# Approximate values from a learned model for real and hypothetical materials (not simulated directly)

According to ML-DFT-r2SCAN, ScMgHf6 (#38) has a reflectance (633 nm) of 54.7 %.
At the ML-DFT-r2SCAN level, Sc2Ta3Ti9Ge8 (#25) shows a reflectance (633 nm) of 52.3 %.
At the ML-DFT-r2SCAN level, Ba5In3Ga2Zr (#187) shows a reflectance (633 nm) of 52.9 %.
According to ML-DFT-r2SCAN, Fr2BiSb3PdPb2 (#12) has a reflectance (633 nm) of 46.8 %.
At the ML-DFT-r2SCAN level, Ta6NiOs (Pm-3) shows a reflectance (633 nm) of 64.1 %.
According to ML-DFT-r2SCAN, Ti2ZnSe (#63) has a reflectance (633 nm) of 50.9 %.
According to ML-DFT-r2SCAN, K2NiCuAs2 (#187) has a reflectance (633 nm) of 32.5 %.
At the ML-DFT-r2SCAN level, Y2Mg3Ge4 (#64) shows a reflectance (633 nm) of 54.5 %.